Machine-learning estimates, not calculations

[estimated r2SCAN] In2O3 [Ia-3], gallium migration by the vacancy mechanism, bixbyite, on In's site, paired with a vacancy of In, charge -3: migration enthalpy = 2.09 eV
[ML-HSE06] monoclinic HfO2 [P21/c], P substituting for Hf and Y substituting for Hf on neighbouring sites: complex binding energy, P_Hf(+1) + Y_Hf(0) → P_Hf–Y_Hf(+1) = 0.72 eV
[estimated HSE06] HfZrO4 [Pc], nearest-neighbor pair of interstitial Cr and substitutional P on the Hf sublattice, an ordered alloy: charge-conserving binding energy for P_Hf(-1) + Cr_i(-1) → P_Hf–Cr_i(-2) = 1.65 eV
[ML-HSE06] rutile TiO2 [P42/mnm], Li_i interstitial next to interstitial sodium: binding energy, neutral complex from neutral partners = 0.01 eV
[ML-predicted r2SCAN] CdTe [F-43m], migration of interstitial W, zinc-blende, charge +1: migration barrier = 0.87 eV
[ML-predicted HSE06] 2H-WS2 [P63/mmc], Se_S-Li_i pair: binding energy (positive if they attract) (Fermi level at the conduction band's bottom) = -0.09 eV
[surrogate HSE06] CaF2, Ta_int^+2, fluorite-type: diffusion barrier = 2.2 eV
[ML-predicted HSE06] tetragonal SrTiO3, interstitial H beside Fe in place of one Ti atom: binding energy for Fe_Ti(-1) + H_i(+1) → Fe_Ti–H_i(0) = 0.08 eV
[ML-predicted HSE06] α-Al2O3, silicon at an oxygen site paired with a Sn_Al substitution: binding energy (positive if they attract) (Si_O(+4) + Sn_Al(+1) → Si_O–Sn_Al(+5)) = -0.95 eV
[estimated r2SCAN] SiC [F-43m], Sn_int^0, 3C: migration barrier = 2.21 eV
[estimated HSE06] β-Si3N4 [P63/m], Sc substituting for Si in the first coordination shell of O substituting for N (remark: shallow levels aren't counted): position of the -2/-4 level above the VBM = 5.72 eV
[estimated HSE06] monoclinic ZrO2, Ag on Zr's site next to a vacancy of O: binding energy (positive if they attract) (Fermi level at mid-gap) = 2.32 eV
[estimated HSE06] silicon, Pt_Si-Fe_i complex: pair binding energy (Pt_Si(-1) + Fe_i(0) → Pt_Si–Fe_i(-1)) = 0.91 eV
[ML-HSE06] β-Ga2O3 [C2/m], Be_Ga substitutional defect as a nearest neighbour of the Be_i defect (remark: shallow levels aren't counted): transition level above valence band (+2/+1) = 0.09 eV
[ML-estimated HSE06] wurtzite AlN, Mn on Al's site next to Zn on Al's site (remark: shallow levels aren't counted): transition level above valence band (-1/-2) = 3.01 eV
[ML-r2SCAN] AlAs, I_As–V_As pair [-2], zinc-blende: migration enthalpy = 3.08 eV